Machine-learning estimates for possibly hypothetical materials (not calculations)

Calculations on N on Te's site in HgZn3Te4 (space group Pmn21) with ML-r2SCAN+rVV10 with HSE06 band edges (remark: further charges may be stable) yield a (0/-1) acceptor level above the valence band of 0.0 eV. Calculations on nitrogen replacing oxygen in Ca₃WO₆ (space group R3̄) with ML-r2SCAN with HSE06 band edges (remark: further charges may be stable) yield a (0/-1) acceptor level above the valence band of 1.9 eV. With ML-r2SCAN+rVV10 with HSE06 band edges, we obtain for lithium replacing zinc in CdZnTe₂ (space group R3m) (remark: further charges may be stable) a (0/-1) acceptor level above the valence band of 0.1 eV. Calculations on oxygen replacing fluorine in CaAlF₅ (space group C2/c) with ML-HSE (remark: further charges may be stable) yield a (0/-1) acceptor level above the valence band of 4.0 eV. Calculations on the mercury vacancy in Ag₆Hg₃As₄Se₁₂ (space group R3) with ML-HSE (remark: further charges may be stable) yield a (0/-1) acceptor level above the valence band of 0.1 eV. With ML-r2SCAN with HSE06 band edges, we obtain for the sulfur vacancy in LaOS (space group Cmce) (remark: further charges may be stable) a (0/-1) acceptor level above the valence band of 1.6 eV. With ML-r2SCAN with HSE06 band edges, we obtain for magnesium replacing aluminum in GaAlF₆ (space group R3̄) (remark: further charges may be stable) a (0/-1) acceptor level above the valence band of 2.9 eV. Calculations on sulfur on the selenium site in Si₃Se₅S (space group P4₂/m) with ML-r2SCAN with HSE06 band edges (remark: further charges may be stable) yield a (0/-1) acceptor level above the valence band of 3.0 eV. With ML-HSE, we obtain for Ti vacancy in Bi6Ti3TeO18 (space group P1) (remark: further charges may be stable) a (0/-1) acceptor level above the valence band of 1.3 eV. Calculations on beryllium replacing boron in BaGa(BO₃)F₂ (space group P6₃/m) with ML-r2SCAN with HSE06 band edges (remark: further charges may be stable) yield a (0/-1) acceptor level above the valence band of 2.0 eV. With ML-HSE, we obtain for the sulfur vacancy in Ag₁₆MgCd₇Si₈S₃₂ (space group Cm) (remark: further charges may be stable) a (0/-1) acceptor level above the valence band of 2.1 eV. Calculations on Li on Mg's site in Sr2MgBiSb (space group Cmc21) with ML-DD-RSH-CAM (remark: further charges may be stable) yield a (0/-1) acceptor level above the valence band of 0.0 eV. With ML-r2SCAN with HSE06 band edges, we obtain for magnesium replacing erbium in Sr₆ErGa(BO₃)₆ (space group P1̄) (remark: further charges may be stable; 4f levels left out) a (0/-1) acceptor level above the valence band of 1.6 eV. With ML-r2SCAN+rVV10 with HSE06 band edges, we obtain for nickel replacing bismuth in BiSb₃Te₆ (space group Cm) (remark: further charges may be stable) a (0/-1) acceptor level above the valence band of 0.1 eV. With ML-HSE, we obtain for Ni on In's site in AgIn5S8 (space group F-43m) (remark: further charges may be stable) a (0/-1) acceptor level above the valence band of 0.5 eV. Calculations on nitrogen replacing oxygen in SrLa₂Al₂O₇ (space group I4/mmm) with ML-HSE (remark: further charges may be stable) yield a (0/-1) acceptor level above the valence band of 1.8 eV.